Surrogate-model predictions

## Al (110)/Ba₂MgWO₆ (110) interface
ML-r2SCAN+rVV10 results
remark: this method failed a lab check: work of separation
work of separation: 1.6 J m⁻²